Sr₄ScIn₇FeRh(010) surface in P2/m by ML-r2SCAN → work function 3.30 eV
Fm-3m Cu(111) on Cmce Ba5Sb4(201) by ML-r²SCAN+rVV10 with HSE06 band edges (remark: this method failed a lab check) → ΦBn 0.17 eV
Si6O11 in P-1, (010) surface, from the bulk band edges by ML-r²SCAN+U → ionisation energy 6.53 eV
Mg6SnSe8 in Fm-3m by ML-r²SCAN+rVV10 → effective mass of electrons 0.276 m_0
AlAs₀.₂₅Sb₀.₇₅/InAs₀.₃₇₅P₀.₆₂₅, (001) orientation, at the in-plane lattice constant of In₀.₈₁₂₅Al₀.₁₈₇₅P by ML-HSE06 + SOC (remark: this method failed a lab check) → Ev(AlAs₀.₂₅Sb₀.₇₅) - Ev(InAs₀.₃₇₅P₀.₆₂₅) 0.49 eV
CdO(100) covered by Cu₂CdSnS₄(001) by ML-r²SCAN+rVV10 with HSE06 band edges → Ev(Cu₂CdSnS₄) - Ev(CdO) 0.63 eV
Ca₄IrSn in C2/c, interchange of one Ca atom and one Ir atom, charge: 0 by ML-r2SCAN → E_f (close antisite pair) 2.69 eV
Ti3Pt5 on diamond(110) by ML-r²SCAN with HSE06 band edges (remark: this method failed a lab check) → ΦBn 4.26 eV